Machine-learning estimates, not calculations

ML-estimated HSE predicts that Ti on Si's site next to interstitial Na in beta-Si3N4 (P63/m) has a pair binding energy for Ti<sub>Si</sub>′ + Na<sub>i</sub><sup>×</sup> -> (Ti<sub>Si</sub>-Na<sub>i</sub>)′ (isolated defects minus complex) of 1.6 eV.